Machine-learning estimates, not calculations

ML-predicted r²SCAN+rVV10 predicts that Im-3m Cr(110) on Fm-3m Rh2P(100) has a work per unit area to separate the interface into two free surfaces of 5.2 J m⁻².
ML-predicted r²SCAN+rVV10 predicts that Pm-3m PdCu3 (111) on top of P6/mmm YCu5 (0001) has a work per unit area to separate the interface into two free surfaces of 3.6 J m⁻².